Learned estimates of DFT results for known or invented materials (not first-principles results).

Cs-Cd-Pb-Sn compound Cs$_4$Cd$_2$PbSn in Amm2, #38 by ML-r2SCAN → CBM effective mass 0.61 m₀
rubidium sodium lead fluoride (RbNaPbF$_6$) in P$\bar{1}$, #2 by ML-r2SCAN → CBM effective mass 1.20 m₀
silver niobate (AgNbO$_3$) in P4$_3$2$_1$2, #96 by ML-HSE06 with spin-orbit coupling where it matters, over all directions → CBM effective mass 1.14 m₀
Cs2Sr2CaV2H2O10 in Pmm2 by ML-r2SCAN → CBM effective mass 4.7 m₀
MoSF$_4$ in Pca2$_1$, #29 by ML-r2SCAN+U+rVV10 → CBM effective mass 11.0 m₀
C$_{30}$H$_{18}$N$_4$ in P$\bar{1}$, #2 by ML-r2SCAN+rVV10 → CBM effective mass 3.3 m₀
francium silver protactinium sulfide (FrAgPaS$_3$) in Cmcm, #63 by ML-r2SCAN+rVV10 → CBM effective mass 7.3 m₀
SnY$_{12}$Ge$_4$S$_{28}$ in P1, #1 by ML-r2SCAN → CBM effective mass 2.46 m₀
C12H16O2 in P21/c by ML-r2SCAN+rVV10 → CBM effective mass 4.3 m₀
C$_{10}$H$_6$N$_2$S$_2$ in C2/c, #15 by ML-r2SCAN+rVV10 → CBM effective mass 3.5 m₀
calcium holmium sulfide (CaHo$_2$S$_4$) in Pnma, #62 by ML-HSE06 with spin-orbit coupling where it matters, over all directions → CBM effective mass 0.51 m₀
Ta$_4$ThSr$_3$Cs$_6$O$_{18}$ in P2$_1$, #4 by ML-r2SCAN → CBM effective mass 0.76 m₀
Pb$_2$PaRbK$_2$S$_6$ in P2$_1$, #4 by ML-r2SCAN+rVV10 → CBM effective mass 14.2 m₀
Ru$_3$IrBiIn$_3$O$_{14}$ in Cm, #8 by ML-r2SCAN+U → CBM effective mass 3.7 m₀
CuCoMnRbO5 in No. 14 by ML-r2SCAN+U → CBM effective mass 3.4 m₀
K2HgZnF6 in Fm-3m by ML-r2SCAN → CBM effective mass 0.48 m₀
Na$_2$KPO$_4$ in Pmn2$_1$, #31 by ML-r2SCAN+rVV10 → CBM effective mass 0.50 m₀
alpha-Li2MnSnS4 by ML-r2SCAN → CBM effective mass 1.45 m₀
Ni$_3$O$_5$H$_4$ in P$\bar{3}$m1, #164 by ML-r2SCAN+U → CBM effective mass 0.48 m₀
Na$_6$AgSbPd$_4$S$_{12}$ in P$\bar{1}$, #2 by ML-r2SCAN → CBM effective mass 1.08 m₀
Li$_2$SiSb$_2$P$_3$O$_{14}$ in I4$_1$md, #109 by ML-r2SCAN → CBM effective mass 3.3 m₀
W$_8$AgCa$_5$Ba$_2$O$_{32}$ in P1, #1 by ML-r2SCAN+U → CBM effective mass 10.6 m₀
Au$_7$Ag$_7$In$_{14}$ZrBa$_6$S$_{36}$ in C2/m, #12 by ML-r2SCAN+rVV10, without spin-orbit coupling, over all directions → CBM effective mass 0.38 m₀
SbPO$_2$Cl$_6$ in P2$_1$/c, #14 by ML-r2SCAN+rVV10 → CBM effective mass 2.02 m₀